Surrogate-model predictions

* NbB(111) (CrB type)/Au(001) interface: surrogate r²SCAN+rVV10 (remark: this method has passed no lab check, and failed one on pairs that react) work of separation 3.32 J m-2
* AcH<sub>2</sub>(110)/Na<sub>2</sub>S(111): surrogate r²SCAN+rVV10 (remark: this method failed a lab check: work of separation) work of separation 0.75 J m-2
* Ag(110)/rhombohedral InSe(0001): surrogate r²SCAN+rVV10 (remark: this method failed a lab check: work of separation) work of separation 0.62 J m-2
* Cmcm ScGe(010) on F-43m ScAuSn(110): surrogate r²SCAN+rVV10 (remark: this method failed a lab check: work of separation) work of separation 1.89 J m-2
* HfSi(001)/In(001): surrogate r²SCAN+rVV10 work of separation 1.76 J m-2
* Y<sub>3</sub>Ge<sub>4</sub>(001)/Zr<sub>5</sub>Si<sub>3</sub>(10-10): surrogate r²SCAN+rVV10 work of separation 2.55 J m-2
* ThSe(100)/Ru(10-11): surrogate r²SCAN+rVV10 work of separation 3.09 J m-2
* Cr<sub>2</sub>AlC(0001)/CaSe(100): surrogate r²SCAN+rVV10 (remark: this method failed a lab check: work of separation) work of separation 1.41 J m-2
* R-3m CaCN2(01-12) on I-4 ZnAl2Se4(100): surrogate r²SCAN+rVV10 work of separation 0.22 J m-2
* PdGa(110)/Zn(0001): surrogate r²SCAN+rVV10 work of separation 2.22 J m-2
* P63/mmc Tm(10-10) on Pm-3m ScPd3(100): surrogate r²SCAN+rVV10 work of separation 3.83 J m-2
* Zr<sub>5</sub>Te<sub>6</sub>(11-20)/TmAu(110): surrogate r²SCAN+rVV10 work of separation 1.72 J m-2